formula; method; remark; Φm,eff [eV]
crystalline MoZrN2 on a-SiO2; ML-r²SCAN; "a learned potential made the glass; this method failed a lab check"; 3.3
Ca3V on a-HfSiO4; ML-r²SCAN; "a learned potential made the glass; this method failed a lab check"; 3.7
Pt3Cd on amorphous ZrO2; ML-r²SCAN; "a learned potential made the glass; this method failed a lab check"; 4.7
MgIr on a-HfO2; ML-r²SCAN; "a learned potential made the glass; this method failed a lab check"; 3.5
IrSb on a-ZrO2; ML-r²SCAN; "a learned potential made the glass; this method failed a lab check"; 4.7
largely disordered Y3Ru on a-ZrO2; ML-r²SCAN; "a learned potential made the glass; this method failed a lab check"; 3.5
crystalline Ti3AlC4 on a-ZrO2; ML-r²SCAN; "a learned potential made the glass; this method failed a lab check"; 3.7
Ta3Ba on a-HfSiO4; ML-r²SCAN; "a learned potential made the glass; this method failed a lab check"; 3.6
AuTc on a-SiO2; ML-r²SCAN; "a learned potential made the glass; this method failed a lab check"; 4.5
crystalline W3HfC4 on a-SiO2; ML-r²SCAN; "a learned potential made the glass; this method failed a lab check"; 4.1
largely disordered lutetium on a-HfSiO4; ML-r²SCAN; "a learned potential made the glass; this method failed a lab check"; 3.6
Lu3W on a-ZrO2; ML-r²SCAN; "a learned potential made the glass; this method failed a lab check"; 3.6
crystalline MnTa on a-Al2O3; ML-r²SCAN; "a learned potential made the glass; this method failed a lab check"; 4.0
crystalline Mo3Sc on a-ZrO2; ML-r²SCAN; "a learned potential made the glass; this method failed a lab check"; 3.7
Ag3Ti on a-HfO2; ML-r²SCAN; "a learned potential made the glass; this method failed a lab check"; 3.8
Zn3Ti on amorphous ZrO2; ML-r²SCAN; "a learned potential made the glass; this method failed a lab check"; 3.9